ML-r²SCAN gives an Al6Mo5Zr5(10-1) slab (Cm, #8) a surface energy of 2.12 J/m2.
ML-r2SCAN with HSE06 band edges gives the interface between rhodium ditelluride and zinc oxide (000-1) (remark: this method failed a lab check) an electron barrier of 1.72 eV.
ML-r²SCAN predicts that Ce4Cu9O21P7Se9 (Cm, #8) has an electronic permittivity of 5.15.
ML-r²SCAN gives an Al2As2CaO7(01-18) slab (R32, #155) an ionization energy of 5.89 eV.